All values below are estimates from a machine-learned model of what the named method would give, not calculations or measurements. Some random noise has been added.

For a system consisting of a single Ge vacancy directly beside a single Ru atom replacing Ge in SiGe, ordered as zinc blende (the real alloy is random), the ML-predicted HSE06 pair dissociation energy (energy needed to split the neutral pair into isolated neutral defects) is 1.7 eV.
This section concerns interstitial Hf in the first coordination shell of Ti at an interstitial site in silicon (remark: all defects neutral), whose defect-pair binding energy in ML-predicted HSE06 is 1.5 eV.
For the pair stabilization energy (energy saved by combining two neutral defects into a neutral complex) of a pair of adjacent defects in Si comprising the Sb_Si substitutional defect and one As atom in place of a host Si atom, ML-predicted HSE06 yields about 0.5 eV.
As for a single Ag atom replacing Ge as a nearest neighbour of a substitutional F atom in germanium, the complex binding energy (sum of the two neutral formation energies minus that of the neutral pair) with ML-predicted HSE06 comes out at 1.84 eV.
As for the nearest-neighbour pair of the Ta-on-Ge substitution and a single P atom replacing Ge in SiGe, ordered as zinc blende (the real alloy is random) (remark: all defects neutral), the pairwise binding energy with ML-predicted HSE06 comes out at 0.4 eV.
Here the pair dissociation energy (energy needed to split the neutral pair into isolated neutral defects) for a single N atom replacing Si and a single Te atom replacing Si in adjacent positions in the Si (Fd-3m) lattice is given by ML-predicted HSE06 as 2.8 eV.
Going by ML-predicted HSE06, the defect-pair binding energy (all species neutral, positive for attraction) for B substituting for Si and Cr at a site normally held by Ge side by side in SiGe (F-43m) should be 0.6 eV.
The value we adopt for the ML-predicted HSE06 binding energy (cost of moving the two defects far apart, all species neutral) of one Se atom in place of a host Ge atom and Bi on a host lattice site side by side in Ge (Fd-3m) is 0.95 eV.
The table lists the ML-predicted HSE06 neutral-state binding energy for the 1NN complex of Co at an interstitial site with Ru at an interstitial site in silicon as 1.20 eV.
With ML-predicted HSE06, the neutral-pair binding energy for Re at a site normally held by Ge with substitutional Mg as its nearest neighbour in germanium is 1.28 eV.
This section concerns germanium with a single Mo interstitial sitting right next to the C_i defect, whose binding energy (separated minus paired, all defects neutral) in ML-predicted HSE06 is about 2.35 eV.
